Formula; Method; Remark; Result
Tl in Ru at 700 K; ML-r2SCAN; -; grain-boundary segregation free energy ΔG_seg -0.95 eV
interface between Au3Nb and HfSiO4; ML-r2SCAN; "a learned potential made the glass; this method failed a lab check"; effective work function of the metal on the dielectric 4.74 eV